Properties predicted by machine learning for materials that may not exist (not simulated directly).

glassy Sn0.36Zn0.33Ga0.31Ox by ML-r2SCAN+rVV10 (remark: a learned potential made the glass) -> E_form -1.78 eV atom⁻¹
Be2Cu2GeO5 (Cmc2_1) by ML-r2SCANh -> formation energy per atom -1.82 eV atom⁻¹
TiNbSe5 (P-1) by ML-r2SCAN+rVV10 -> bulk modulus K 40.6 GPa
glassy Te0.82N0.18 (mass density 2.305 g cm⁻³) by ML-r2SCAN+rVV10 (remark: a learned potential made the glass) -> modulus of elasticity in tension 28.7 GPa
β-Ga2O3/β-Al0.75In0.5Ga0.75O3 on β-Al0.25In0.25Ga1.5O3(010) by an ML model of a dielectric-dependent hybrid+SOC (remark: this method failed a lab check) -> valence band lineup (β-Ga2O3 measured from β-Al0.75In0.5Ga0.75O3) -0.02 eV
MoAlSr4O8(010) surface (Cmmm), from the bulk band edges by ML-HSE06 -> IP 2.85 eV
PtGdSr2O6 (P2_1/c) by ML-HSE06 -> estimated VBM–CBM gap 0.03 eV
glassy Sc0.43Ti0.32Pb0.25Ox by ML-r2SCAN with HSE06's shift (remark: a learned potential made the glass; this method failed a lab check) -> estimated Tauc bandgap E_g 3.72 eV
Cu3Au(111)/MoSSe monolayer (S side down) by ML-r2SCAN+rVV10 with HSE06 band edges (remark: this method failed a lab check) -> Schottky barrier height for electrons 0.39 eV
Hf3CSb (Cmcm), (001) surface by ML-r2SCAN -> surface energy γ 1.79 J/m^2
LaCaB12 (P4/mmm) by ML-r2SCAN -> intrinsic resistivity at 300 K 11.0 uOhm cm
Te2ZnRhO6 (P2_1/c), neutral point defect v_Te, Te-rich by ML-r2SCAN -> defect formation energy 1.71 eV
AgIn5S8 (F-43m), Sr on Ag's site by ML-HSE06 (remark: further charges may be stable) -> (0/+) thermodynamic transition level above the valence band edge 0.90 eV
Ba2NaAs2SiS4 (P-4), neutral point defect v_S, S-rich by ML-r2SCAN -> defect formation energy 2.81 eV
Mg2CaSb2 (P-3m1), point defect v_Mg by ML-r2SCAN+rVV10 with HSE06 band edges (remark: further charges may be stable) -> (−/0) thermodynamic transition level above the valence band edge 0.00 eV
Ba3SeF3 (R-3) by ML-r2SCAN -> effective mass of a hole (m*_h) 4.7 m_0
GdLi4SbO6 (C2) by ML-r2SCAN -> electronic dielectric permittivity ε_el (r2SCAN meta-GGA) 3.46
Bi2BeS4 (P21/c) by ML-r2SCAN -> rigidity modulus 17.9 GPa
Na6WN4 (P42/nmc), neutral N vacancy, N-rich by ML-r2SCAN -> defect formation energy 2.77 eV
La2SiO5 (Cmc21), interstitial H, in the growth that favours it most by ML-r2SCAN with HSE06 band edges (remark: further charges may be stable) -> formation energy for E_F in the middle of the band gap 0.93 eV
FrBiZnTe3 (Cmcm) by ML-r2SCAN+rVV10 -> formation energy per atom -0.64 eV atom⁻¹
amorphous Hf48Y38Si14 oxide by ML-r2SCAN+rVV10 (remark: a learned potential made the glass) -> E_form -3.69 eV atom⁻¹
Ba2Fe9CuS6 (Cmcm), (001) surface by ML-r2SCAN -> E_vac − E_F 3.07 eV
glassy As0.48Si0.26S0.14Te0.12 by ML-r2SCAN (remark: a learned potential made the glass) -> ε(0) 11.9
Sn3TiO8 (P2/m) by ML-r2SCAN -> estimated VBM–CBM gap 2.37 eV
MnRbCs2F6 (I4/mmm) by ML-HSE06 -> electronic contribution to the dielectric constant 2.22
Ru2Ag3Zr6Cl23 (C222) by ML-r2SCAN+rVV10 -> estimated VBM–CBM gap 1.20 eV
glassy Te0.54Ge0.25Ag0.21 by ML-r2SCAN+rVV10 (remark: a learned potential made the glass) -> E_form 0.04 eV atom⁻¹
Cu4Y3Si4 (Immm) by ML-r2SCAN -> intrinsic resistivity at 300 K 20.0 uOhm cm
Pt2HoSi2(102) surface (I4/mmm) by ML-r2SCAN -> E_vac − E_F 4.02 eV
melt-quenched amorphous Ga0.64As0.36 by an ML model of a learned potential -> ρ_mass 4.81 g/cm^3
Ta3B4/H-terminated diamond(110) interface by ML-r2SCAN with HSE06 band edges (remark: this method failed a lab check) -> Schottky barrier height for electrons 4.91 eV